non-crystalline Ge₁₄As₉Te₇₇ by ML-r²SCAN+rVV10 (remark: a learned potential made the glass) -> density 5.45 g/cm³
amorphous Ta66Si34 oxynitride with 50% N by ML-r²SCAN+rVV10 (remark: a learned potential made the glass) -> density 7.19 g/cm³
amorphous Mo35Te65 by ML-r²SCAN+rVV10 (remark: a learned potential made the glass) -> density 6.02 g/cm³
non-crystalline (SnO₂)₀.₆₃₂(SiO₂)₀.₂₁₈(Y₂O₃)₀.₀₉₈(Ga₂O₃)₀.₀₅₂ by ML-r²SCAN+rVV10 (remark: a learned potential made the glass) -> density 5.49 g/cm³
non-crystalline (P₂O₅)₀.₆₄(Al₂O₃)₀.₂₁(Bi₂O₃)₀.₀₉(La₂O₃)₀.₀₆ by ML-r²SCAN+rVV10 (remark: a learned potential made the glass) -> density 3.26 g/cm³
a-W₆₂Nb₁₅Si₂₃ by ML-r2SCAN (remark: a learned potential made the glass) -> density 14.29 g/cm³
non-crystalline (SiO₂)₀.₃₅₉(WO₃)₀.₃₄₈(PbO)₀.₂₀₇(Ga₂O₃)₀.₀₈₇ by ML-r²SCAN+rVV10 (remark: a learned potential made the glass) -> density 5.05 g/cm³
a-Fe₄₅Ti₂₃Ta₁₄Si₁₈ by ML-r2SCAN (remark: a learned potential made the glass) -> density 8.01 g/cm³
amorphous Ni74W8B18 by ML-r2SCAN (remark: a learned potential made the glass) -> density 9.88 g/cm³
a-Fe₇₂Hf₁₆Ta₁₂ by ML-r2SCAN (remark: a learned potential made the glass) -> density 10.75 g/cm³
a-Mo₄₄Ni₄₁W₁₅ by ML-r2SCAN (remark: a learned potential made the glass) -> density 11.50 g/cm³
non-crystalline (SiO₂)₀.₅₉₅(La₂O₃)₀.₂₆₆(ZrO₂)₀.₁₃₉ by ML-r²SCAN+rVV10 (remark: a learned potential made the glass) -> density 4.61 g/cm³
non-crystalline (SiO₂)₀.₅₅₁(CaO)₀.₃₆₈(B₂O₃)₀.₀₈₁ by ML-r²SCAN+rVV10 (remark: a learned potential made the glass) -> density 2.60 g/cm³
non-crystalline (SrO)₀.₆₃₅(Al₂O₃)₀.₁₇₆(SiO₂)₀.₁₈₈ by ML-r²SCAN+rVV10 (remark: a learned potential made the glass) -> density 3.81 g/cm³
non-crystalline (SnO₂)₀.₇₈(In₂O₃)₀.₁₈₃(Ga₂O₃)₀.₀₃₇ by ML-r²SCAN+rVV10 (remark: a learned potential made the glass) -> density 6.62 g/cm³
non-crystalline Zn₁₂Te₅₇S₃₁ by ML-r²SCAN+rVV10 (remark: a learned potential made the glass) -> density 4.87 g/cm³
non-crystalline Fe₃₈Co₁₅Al₄B₄₃ by ML-r2SCAN (remark: a learned potential made the glass) -> density 6.75 g/cm³
amorphous Al81Ca10Si9 oxynitride with 17% N by ML-r²SCAN+rVV10 (remark: a learned potential made the glass) -> density 3.04 g/cm³
amorphous Si37Ga22Zn21Zr20 oxide by ML-r²SCAN+rVV10 (remark: a learned potential made the glass) -> density 4.05 g/cm³
non-crystalline Al₇As₁₈Sb₂₉Se₄₆ by ML-r²SCAN+rVV10 (remark: a learned potential made the glass) -> density 4.98 g/cm³
amorphous Zr87Ba13 oxide by ML-r²SCAN+rVV10 (remark: a learned potential made the glass) -> density 5.42 g/cm³
amorphous W63Al22N15 oxide by ML-r²SCAN+rVV10 (remark: a learned potential made the glass) -> density 4.87 g/cm³
non-crystalline (In₂O₃)₀.₅₇₅(SrO)₀.₃₃₃(Ga₂O₃)₀.₀₉₂ by ML-r²SCAN+rVV10 (remark: a learned potential made the glass) -> density 6.18 g/cm³
non-crystalline (SiO₂)₀.₇₁₂(B₂O₃)₀.₁₃(ZrO₂)₀.₁₅₈ by ML-r²SCAN+rVV10 (remark: a learned potential made the glass) -> density 2.53 g/cm³